Machine-learning estimates, not calculations

Compound, Theory, Remark, Work of separation [J m⁻²]
film of TbMg(110) on YIr2(110), ML-r²SCAN+rVV10, -, 3.51
film of HfH2(101) on Zr3GeO8(001), ML-r²SCAN+rVV10, this method failed a lab check: work of separation, 1.73